Machine-learning estimates (not simulated directly)

Within ML-r²SCAN+rVV10, BaAu2BiAs [No. 129] is found to have a reflectance at 650 nm of 45.8 %.
Within ML-r²SCAN, NiCo3Al4 [P4/mmm] is found to have a reflectance at 650 nm of 48.5 %.
Within ML-r²SCAN, LaPdZn3 [No. 11] is found to have a reflectance at 650 nm of 64.5 %.
Ba14Sc2Mn7Zn7Ga14 [No. 12] was studied in ML-r²SCAN, where its reflectance at 650 nm equals 52.6 %.
Within ML-r²SCAN, BaAg3Te3 [R-3] is found to have a reflectance at 650 nm of 12.1 %.
Sc3NiAl2 [Pnma] was studied in ML-r²SCAN, where its reflectance at 650 nm equals 55.7 %.
Within ML-r²SCAN, Hf3Ru3GeAs2 [No. 189] is found to have a reflectance at 650 nm of 49.7 %.
Within ML-r²SCAN, LuSc2Co6Si4P2 [P1] is found to have a reflectance at 650 nm of 49.6 %.
Ti5ZnBi2 [No. 140] was studied in ML-r²SCAN, where its reflectance at 650 nm equals 49.2 %.
Within ML-r²SCAN, Rh4PtAl5 [P4/mmm] is found to have a reflectance at 650 nm of 53.8 %.
Within ML-r²SCAN, Sr2Pd3AsGe2 [Immm] is found to have a reflectance at 650 nm of 49.9 %.
Within ML-r²SCAN, CrRh3Ir12 [No. 123] is found to have a reflectance at 650 nm of 74.0 %.
Ca6NiAu [No. 139] was studied in ML-r²SCAN, where its reflectance at 650 nm equals 72.0 %.
Hf2AlPtC [No. 123] was studied in ML-r²SCAN, where its reflectance at 650 nm equals 47.8 %.
Within ML-r²SCAN, NdTiCo5P5Pd5 [No. 111] is found to have a reflectance at 650 nm of 51.2 %.
Within ML-r²SCAN, Ca5Al11Pd4Pt [No. 115] is found to have a reflectance at 650 nm of 62.7 %.
CrTeSi [No. 156] was studied in ML-r²SCAN+rVV10, where its reflectance at 650 nm equals 42.8 %.
Within ML-r²SCAN, Mg8RhNi2 [No. 12] is found to have a reflectance at 650 nm of 59.7 %.
NdPtSi [No. 109] was studied in ML-r²SCAN, where its reflectance at 650 nm equals 56.5 %.
ZrGaAlSi [No. 119] was studied in ML-r²SCAN, where its reflectance at 650 nm equals 55.1 %.
Within ML-r²SCAN, Zr3PtN [No. 63] is found to have a reflectance at 650 nm of 56.9 %.
Within ML-r²SCAN, Ca10Ga10Ag6Au9 [No. 183] is found to have a reflectance at 650 nm of 61.0 %.
Within ML-r²SCAN, ZrCa5Rh6 [No. 65] is found to have a reflectance at 650 nm of 58.3 %.
filled skutterudite PrOs4P12 was studied in ML-r²SCAN, where its reflectance at 650 nm equals 41.4 %.
Within ML-r²SCAN, Pd7SbBa2 [P3m1] is found to have a reflectance at 650 nm of 50.7 %.
Within ML-r²SCAN, Ba6Ca6La9Mg2In17 [No. 139] is found to have a reflectance at 650 nm of 58.3 %.
CaMo2Ge [No. 62] was studied in ML-r²SCAN, where its reflectance at 650 nm equals 52.8 %.
Within ML-r²SCAN, SrGdBi [No. 139] is found to have a reflectance at 650 nm of 31.6 %.
MgRhV2 [No. 123] was studied in ML-r²SCAN, where its reflectance at 650 nm equals 58.7 %.
HfNi2Al3 [No. 191] was studied in ML-r²SCAN, where its reflectance at 650 nm equals 50.0 %.
ZrTaCr [No. 74] was studied in ML-r²SCAN, where its reflectance at 650 nm equals 60.7 %.
Ca5Ga3Si2Rh5 [No. 190] was studied in ML-r²SCAN, where its reflectance at 650 nm equals 55.1 %.